# Values estimated by a neural network for possibly hypothetical materials (not first-principles results)

We ran ML-r²SCAN+rVV10 with HSE06 band edges on S replacing As in ordered GaAs₀.₅P₀.₅ [P4̄m2] (remark: further charges may be stable) and found that its (0/+) level relative to the valence band maximum is 1.82 eV.